ML-HSEsol predicts that nitrogen in Cmc2_1 has an ion-clamped dielectric constant of 2.29.
ML-r²SCAN predicts that Ba1 La2 O4 in P2/m has an electronic part of the relative permittivity at the r²SCAN level of 3.96.
ML-r2SCAN+U and HSE06 gives Ga1 In2 Mn1 O6 in P2_1 an ion-clamped dielectric constant of 4.59.
ML-HSE06 predicts that Ca6SnO8 in Fm-3m has an ion-clamped dielectric constant of 3.19.
ML-r²SCAN predicts that CsVMoO6 in P21 has an electronic part of the relative permittivity at the r²SCAN level of 3.77.
ML-r²SCAN gives Sm3ReO7 in Amm2 an electronic part of the relative permittivity at the r²SCAN level of 4.99.
ML-r²SCAN predicts that As2 Mg7 Te14 Zn10 in Fmm2 has an ion-clamped dielectric constant of 6.76.
ML-r2SCAN+U and HSE06 predicts that Cu2 Li3 O14 Rh1 W3 in P-1 has an ion-clamped dielectric constant of 4.58.
ML-HSE06 predicts that Ca2 F7 Sr1 in Cm has an ion-clamped dielectric constant of 2.57.
ML-r²SCAN gives Fe1 O4 Te1 in Cc an ion-clamped dielectric constant of 5.43.
ML-r²SCAN gives C16H13NO2S in Cc an electronic part of the relative permittivity at the r²SCAN level of 3.05.
ML-HSE06 predicts that magnesium peroxide in Pnnm has an ion-clamped dielectric constant of 2.73.
ML-r²SCAN gives Ag3 Bi1 O17 Sb5 Y1 in P-1 an ion-clamped dielectric constant of 4.48.
ML-HSEsol gives Bi1 La1 Nb2 S9 Sr1 in Cmc2_1 an ion-clamped dielectric constant of 7.98.
ML-r2SCAN and r2SCAN+rVV10 gives MgCa2P2 in P-3m1 an ion-clamped dielectric constant of 6.86.
ML-HSE06 gives BaV4O10 in P-1 an ion-clamped dielectric constant of 4.44.
ML-r²SCAN predicts that HoTaO4 in P21/c has an ion-clamped dielectric constant of 4.66.
ML-HSE06 predicts that Al1 P1 Si1 Sr2 in P2_1/m has an ion-clamped dielectric constant of 10.5.
ML-r²SCAN predicts that SrAs2O6 in P63/m has an electronic part of the relative permittivity at the r²SCAN level of 3.13.
ML-r²SCAN predicts that Cu1 Np1 S1 Se2 Sr1 in Cmcm has an ion-clamped dielectric constant of 7.53.
ML-HSE06 predicts that zinc carbonate in P-42_1m has an ion-clamped dielectric constant of 2.97.
ML-HSE06, on the structure from r2SCAN gives Cs1 H3 Li2 O3 in P3m1 an optical dielectric constant ε∞ calculated with HSE06 of 2.43.
ML-r²SCAN predicts that AgRhS2 in R-3m has an ion-clamped dielectric constant of 11.8.
ML-r²SCAN predicts that Ba4 Ge2 Mg1 N6 in Fddd has an ion-clamped dielectric constant of 5.66.
ML-HSE06 predicts that IrTi3O8 in P2 has an ion-clamped dielectric constant of 7.16.
ML-HSE06, on the structure from r2SCAN+U gives orthorhombic samarium cobaltite an ion-clamped dielectric constant of 5.78.
ML-r²SCAN gives Au3 Bi4 Nd3 in I-43d an electronic part of the relative permittivity at the r²SCAN level of 27.5.
ML-r²SCAN predicts that BaMgTe2 in Fmm2 has an electronic part of the relative permittivity at the r²SCAN level of 5.79.
ML-HSE06 gives SrAsO3 in Cm an ion-clamped dielectric constant of 2.93.
ML-r2SCANh gives B3 H3 O7 Zn1 in P2_1/c an ion-clamped dielectric constant of 2.54.
ML-r2SCAN and r2SCAN+rVV10 predicts that GaC4N2H4I3 in C2/c has an ion-clamped dielectric constant of 3.44.
ML-HSE06, on the structure from r2SCAN+U gives Bi1 Br4 Gd3 O4 in P2_1/m an optical dielectric constant ε∞ calculated with HSE06 of 4.19.